Estimates, from a fitted model

For each compound: ML-estimated bulk modulus B [GPa]; ML-estimated formation enthalpy [eV per atom]; ML-estimated shear modulus G [GPa]
W0.24Mo2.76N2: 359 -0.37 157
TeS2: 16.3 0.00 11.8
Si0.93Al0.07O1.972H0.016: 71 -3.12 47.2
LuCoCu4: 131 -0.19 50.1
LiO7S2Ta: 34.8 -2.02 25.8
K2MgCrF7: 66 -3.35 37.7
Ca4Hf2MnS10: 67 -1.94 32.8
Sm2Ge2O7: 139 -2.91 57
MoSeO6: 32.2 -1.28 25.6
Sn0.99In0.01O2: 210 -1.99 101
Ta0.5W0.5: 252 -0.10 93
Pd2Mo3S: 242 -0.28 85
Dy0.1Ho1.9Si4CN6: 164 -1.41 113
Co0.75V0.25B2: 261 -0.34 160
Na10Co4S9: 31.4 -1.03 14.8
Pt5Si2: 232 -0.61 65
Ge4SSe3: 37.3 -0.30 20.5
chlorine(V) fluoride: 8.1 -0.71 5.1
CoSiTb0.95Er0.05: 101 -0.73 60
BRh4Pb8: 93 -0.14 28.5
GdPt2Sn2: 120 -0.89 31.3
FeSi(OH)6: 68 -1.55 33.7
Pt0.3Pd0.7Se2: 51 -0.31 25.6
SSb2: 38.7 -0.18 19.8